Learned estimates of DFT results for real and hypothetical materials (not simulated directly):

Calculations on RbNbOCl₄ (P3m1, no. 156) with ML-r2SCAN+rVV10 yield a highest zone-centre LO frequency of 912 cm-1.
With ML-r2SCAN, we obtain for CaIrZn3 (P4/nmm) a resistivity–mean free path product along the best axis of 14.3 ×10⁻¹⁶ Ω m².
With ML-r2SCAN+rVV10, we obtain for P6₃/mmc Nb₄AlC₃ (0001) grown on Fd3̄m Ge (110) a shortest nearest-neighbour distance across the interface of 2.59 Å.
Calculations on La₂ZnCu (P2₁/m, no. 11) with ML-r2SCAN yield a shear wave velocity of 1.36 km/s.